Within ML-HSE06, Ge on Se's site in SbSe2 (C2/m) (remark: further charges may be stable) is found to have a transition level ε(+/0) measured from the VBM of 0.41 eV.
Li on the Si site in cubic In3SiF7 (No. 216) was studied in ML-DD-RSH-CAM (remark: further charges may be stable), where its transition level ε(+/0) measured from the VBM equals 1.10 eV.
Within ML-r2SCAN with HSE06 band edges, In on Cd's site in Cd3SiO5 (P4/nmm) (remark: further charges may be stable) is found to have a transition level ε(+/0) measured from the VBM of 2.49 eV.
Se on Ac's site in AcAsSe (Pnma) was studied in ML-HSE06 (remark: further charges may be stable), where its transition level ε(+/0) measured from the VBM equals 0.20 eV.
An interstitial H atom in orthorhombic Ag2O3 (No. 43) was studied in ML-r2SCAN with HSE06 band edges (remark: further charges may be stable), where its transition level ε(+/0) measured from the VBM equals 1.65 eV.
Within ML-r2SCAN with HSE06 band edges, a Ba-on-Mg antisite defect in trigonal Ba2MgMn4AsBrF11 (No. 143) (remark: further charges may be stable) is found to have a transition level ε(+/0) measured from the VBM of 0.48 eV.
Al on Mg's site in Mg5SeTe4 (I4/mmm) was studied in ML-r2SCAN with HSE06 band edges (remark: further charges may be stable), where its transition level ε(+/0) measured from the VBM equals 1.40 eV.
La on the Hg site in tetragonal Cu2HgGeS4 (No. 121) was studied in ML-DD-RSH-CAM (remark: further charges may be stable), where its transition level ε(+/0) measured from the VBM equals 1.51 eV.
An O vacancy in β-Lu2Si2O7 was studied in ML-DD-RSH-CAM (remark: further charges may be stable), where its transition level ε(+/0) measured from the VBM equals 5.05 eV.
Within ML-DD-RSH-CAM, Si on the B site in orthorhombic CsNbB2O6 (No. 31) (remark: further charges may be stable) is found to have a transition level ε(+/0) measured from the VBM of 5.11 eV.
Within ML-HSE06, Nb on the Po site in tetragonal Li8N2Po (No. 109) (remark: further charges may be stable) is found to have a transition level ε(+/0) measured from the VBM of 1.01 eV.
Se on P's site in Li4SrP2 (R-3m) was studied in ML-HSE06 (remark: further charges may be stable), where its transition level ε(+/0) measured from the VBM equals 1.65 eV.
Si on P's site in CdP2 (P43212) was studied in ML-HSE06 (remark: further charges may be stable), where its transition level ε(+/0) measured from the VBM equals 0.23 eV.
Interstitial H in monoclinic C6H8N10 (No. 14) was studied in ML-DD-RSH-CAM (remark: further charges may be stable), where its transition level ε(+/0) measured from the VBM equals 3.32 eV.
A Ge-on-Ga antisite defect in tetragonal Ga2GeS (No. 115) was studied in ML-HSE06 (remark: further charges may be stable), where its transition level ε(+/0) measured from the VBM equals 1.06 eV.
Al on the Zn site in rhombohedral ZnCO3 (No. 167) was studied in ML-HSE06 (remark: further charges may be stable), where its transition level ε(+/0) measured from the VBM equals 5.19 eV.
Within ML-r2SCAN with HSE06 band edges, P on Si's site in Si (Fd-3m) (remark: further charges may be stable) is found to have a transition level ε(+/0) measured from the VBM of 1.10 eV.
Ge on the Al site in orthorhombic AgAl11O17 (No. 40) was studied in ML-HSE06 (remark: further charges may be stable), where its transition level ε(+/0) measured from the VBM equals 3.88 eV.
Within ML-HSE06, a Ba vacancy in monoclinic Ba3Ge4P6 (No. 11) (remark: further charges may be stable) is found to have a transition level ε(+/0) measured from the VBM of 0.08 eV.
Within ML-r2SCAN+rVV10 with HSE06 band edges, an interstitial H atom in trigonal ordered Mg0.5Cd0.5Se (No. 156) (remark: further charges may be stable) is found to have a transition level ε(+/0) measured from the VBM of 1.70 eV.
An interstitial H atom in monoclinic PdSeO3 (No. 11) was studied in ML-r2SCAN+rVV10 with HSE06 band edges (remark: further charges may be stable), where its transition level ε(+/0) measured from the VBM equals 1.29 eV.
Nd on Mo's site in KLuMo2O8 (Pbcn) was studied in ML-r2SCAN with HSE06 band edges (remark: further charges may be stable; 4f levels left out), where its transition level ε(+/0) measured from the VBM equals 1.93 eV.
Within ML-r2SCAN with HSE06 band edges, F on the O site in rhombohedral CuScO2 (No. 166) (remark: further charges may be stable) is found to have a transition level ε(+/0) measured from the VBM of 2.68 eV.
O vacancy in Hg2CoTaO6 (Fm-3m) was studied in ML-HSE06 (remark: further charges may be stable), where its transition level ε(+/0) measured from the VBM equals 2.17 eV.